Surrogate-model predictions for known or invented materials.

formula; space group; method; bulk modulus B [GPa]
hexagonal potassium nickel sulfide (KNi3S3); P6_3/m; ML-r2SCAN+rVV10; 38.6
triclinic barium zirconium nickel oxide (Ba3Zr2NiO8); P-1; ML-r2SCAN+rVV10; 133
hexagonal titanium nickel phosphide (TiNi6P4); P-6m2; ML-r2SCAN meta-GGA; 204
tetragonal La2Te3ZnSn4; P-4m2; ML-r2SCAN meta-GGA; 49.3
orthorhombic Ga10Ge2O19; Cmc2_1; ML-r2SCAN meta-GGA; 139
monoclinic tantalum vanadium carbide (TaVC); P2/m; ML-r2SCAN meta-GGA; 253
tetragonal strontium cobalt silver boride (SrCoAgB2); I-4m2; ML-r2SCAN meta-GGA; 86
hexagonal cesium tantalum chloride (Cs3TaCl7); P6_3/m; ML-r2SCAN+rVV10; 15.4
monoclinic C8H7N3; P2_1/c; ML-r2SCAN+rVV10; 12.3
orthorhombic La-Ag-Ga compound La4Ag3Ga; Amm2; ML-r2SCAN meta-GGA; 51.2
ScCu6Ga6; Immm; ML-r2SCAN meta-GGA; 125
orthorhombic barium nickel germanide (Ba2NiGe2); Pbcm; ML-r2SCAN meta-GGA; 38.5